Approximate values from a learned model for real and hypothetical materials (not first-principles results).

Formula; Method; Remark; Estimated Tauc-plot optical bandgap [eV]
amorphous Zr59Ta27Ti14 oxide; ML-r²SCAN with HSE06's shift; "a learned potential made the glass; this method failed a lab check"; 4.5
non-crystalline B0.59Si0.22Al0.19O1.61; ML-r²SCAN with HSE06's shift; "a learned potential made the glass; this method failed a lab check"; 7.5
amorphous Ir54B46 oxynitride with 22% N; ML-r²SCAN with HSE06's shift; "a learned potential made the glass; this method failed a lab check"; 3.4
amorphous Y74Hf16B10 oxide; ML-r²SCAN with HSE06's shift; "a learned potential made the glass; this method failed a lab check"; 5.5
amorphous Al53La25C13Si9 oxide; ML-r²SCAN with HSE06's shift; "a learned potential made the glass; this method failed a lab check"; 6.2
non-crystalline Sn0.19Ge0.16Te0.65; ML-r²SCAN with HSE06's shift; "a learned potential made the glass; this method failed a lab check"; 0.3
non-crystalline In0.39Ti0.27Te0.34; ML-r²SCAN with HSE06's shift; "a learned potential made the glass; this method failed a lab check"; 1.3
non-crystalline boron hafnium zirconium oxynitride (Hf/(B+Hf+Zr) = 0.35, Zr/(B+Hf+Zr) = 0.23, N/(N+O) = 0.5); ML-r²SCAN with HSE06's shift; "a learned potential made the glass; this method failed a lab check"; 3.5
non-crystalline Ta0.47Zn0.28Ti0.25O1.95; ML-r²SCAN with HSE06's shift; "a learned potential made the glass; this method failed a lab check"; 4.4
amorphous Al60Zr33Si7 oxynitride with 45% N; ML-r²SCAN with HSE06's shift; "a learned potential made the glass; this method failed a lab check"; 3.7
non-crystalline B0.54Si0.25P0.21O1.84; ML-r²SCAN with HSE06's shift; "a learned potential made the glass; this method failed a lab check"; 7.8
non-crystalline Sn0.4W0.29Zn0.22In0.09O2.02; ML-r²SCAN with HSE06's shift; "a learned potential made the glass; this method failed a lab check"; 3.6